formula & space group & case & functional & remark & result \\
\hline
triclinic BaCu2Te2S6 & P-1, No. 2 & - & ML-r2SCAN+rVV10 & - & estimated least direct gap with spin-orbit coupling 0.55 eV \\
(01-12)-oriented rhombohedral Li4TaNb3O12 surface & R3, No. 146 & from the bulk band edges & ML-DFT (r2SCAN) & - & electron affinity 3.94 eV \\
FeRhNi6 & P4/mmm & - & ML-DFT (r2SCAN) & - & resistivity times mean free path along worst axis 8.8 ×10⁻¹⁶ Ω m² \\
NbRuRhIr & Pmmm & - & ML-DFT (r2SCAN) & - & interband ε2 (0.5 eV) 44.1 \\
monoclinic Al5Ga2Si3Ag20 & C2/m, No. 12 & - & ML-DFT (r2SCAN) & - & interband ε2 (0.5 eV) 118 \\
I4/mmm La2BiO2(101) on P21 HfZrO4(102) [ferroelectric hafnia (210)] & - & - & ML-r2SCAN+rVV10 with HSE06 band edges & this method failed a lab check & hole barrier 4.18 eV \\
(211)-oriented cubic YRh3 surface & Pm-3m, No. 221 & - & ML-DFT (r2SCAN) & - & tensile surface stress averaged over directions 1.83 N/m \\
cubic Sc3Sn & Pm-3m, No. 221 & - & ML-DFT (r2SCAN) & - & reflectance (550 nm) 45.4 % \\
orthorhombic Mg2Ir2Ga & Immm, No. 71 & - & ML-DFT (r2SCAN) & - & elastic constant (C44) 30.9 GPa \\
triclinic Ba3ZnSiO6 & P-1, No. 2 & O_i center & ML-hybrid DFT (HSE06) & further charges may be stable & transition level below conduction band (+1/0) 4.51 eV \\
trigonal Ni2Ru2Pd & P-3m1, No. 164 & - & ML-DFT (r2SCAN) & probably metallic, and in good metals electrons carry most of the heat & minimum lattice thermal conductivity 1.24 W/(m K) \\
orthorhombic Sr2GeSe3 & Immm, No. 71 & - & ML-r2SCAN shifted to the HSE06 gap + spin-orbit coupling & - & refractive index at 589 nm (along c) 2.89 \\